Zr$_2$LuN$_3$ [P$\bar{3}$m1, no. 164], (10$\bar{1}$2) face / ML-DFT (r2SCAN) / surface formation energy: 1.55 J m⁻²
α-Mg$_3$Sb$_2$(10$\bar{1}$1) with an orthorhombic Y$_3$Ge$_5$(010) overlayer / ML-r2SCAN+rVV10 with HSE06 band edges (remark: this method failed a lab check) / n-type SBH: 0.29 eV
RbSb$_2$ [C2/m, no. 12], Te$_{Sb}$ / ML-hybrid DFT (HSE06) (remark: further charges may be stable) / transition level ε(0/−1) measured from the VBM: 0.50 eV
tellurium hexafluoride [P3m1, no. 156] / ML-r2SCAN+rVV10 / electron band mass: 0.99 m_0
Sr5DyYAl(BO3)6 [P1] / ML-DFT (r2SCAN) / incompressibility: 92 GPa
Co$_3$Mo [P6$_3$/mmc, no. 194] / ML-DFT (r2SCAN) / estimated band-gap energy: 0.00 eV
HgK$_2$CO$_4$ [I$\bar{4}$2m, no. 121], (001) face / ML-DFT (r2SCAN) / IP: 3.66 eV
single-layer GeSe contacted by ZrC(100) / ML-r2SCAN+rVV10 / ideal work of separation (unrelaxed): 1.03 J m⁻²
rhombohedral PrTm₃Te₃S₃ [R3m, no. 160], sulfur interstitial, growth conditions giving the lowest defect formation energy / ML-r2SCAN+rVV10 with HSE06 band edges (remark: further charges may be stable) / midgap formation energy: 1.48 eV
InSc$_3$Rb$_2$Se$_6$ [C2/m, no. 12], V$_{Se}^{0}$, Se-rich growth conditions / ML-DFT (r2SCAN) / formation energy: 3.96 eV
amorphous Ge$_{23}$Se$_{62}$Si$_{15}$ / ML-r2SCAN with HSE06's shift (remark: a learned potential made the glass; this method failed a lab check) / estimated band gap energy by the Tauc method: 1.67 eV
interface between Ru$_3$Fe and a-HfO$_2$ / ML-DFT (r2SCAN) (remark: a learned potential made the glass; this method failed a lab check) / effective workfunction Φ$_{eff}$: 4.37 eV
amorphous H$_6$Si$_{53}$Ti$_{41}$ (mass density 2.191 g cm⁻³) / ML-r2SCAN+rVV10 (remark: a learned potential made the glass) / Young modulus: 134 GPa
SnNi$_4$La$_2$P$_3$ [P4mm, no. 99] / ML-DFT (r2SCAN) / estimated band-gap energy: 0.00 eV
PbNiO$_3$ [C2/m, no. 12], temperature: 300 K / ML-r2SCAN+U / lattice thermal conductivity without isotope scattering: 8.2 W m-1 K-1
ordered Hf$_{0.5}$Zr$_{0.5}$As [R$\bar{3}$m, no. 166] / ML-r2SCAN, quasi-harmonic to first order / mean linear thermal expansion coefficient at 300 K from r2SCAN: 9.4 ppm/K